* Ba<sub>6</sub>NiCuRu<sub>2</sub> (R3, rhombohedral): ML-r2SCAN ω<sub>p</sub> 1.7 eV
* Dy<sub>4</sub>PdGa<sub>12</sub> (Im-3m, cubic): ML-r2SCAN ω<sub>p</sub> 3.5 eV
* Sc<sub>3</sub>FeRh<sub>12</sub> (P4/mmm, tetragonal): ML-r2SCAN ω<sub>p</sub> 4.5 eV
* La2NiSn2 (C2/m): ML-r2SCAN ω<sub>p</sub> 2.0 eV
* Sr<sub>4</sub>Ca<sub>2</sub>Bi<sub>9</sub>N<sub>9</sub> (P4/mmm, tetragonal): ML-r2SCAN ω<sub>p</sub> 3.7 eV
* Ca<sub>5</sub>Y<sub>5</sub>Ge<sub>6</sub>Pd<sub>8</sub>Pb<sub>6</sub> (P3m1, trigonal): ML-r2SCAN ω<sub>p</sub> 2.6 eV
* Sc<sub>4</sub>InSnN<sub>2</sub> (Cmcm, orthorhombic): ML-r2SCAN ω<sub>p</sub> 3.2 eV
* Nb<sub>3</sub>MoCo<sub>2</sub> (Fmm2, orthorhombic): ML-r2SCAN ω<sub>p</sub> 3.2 eV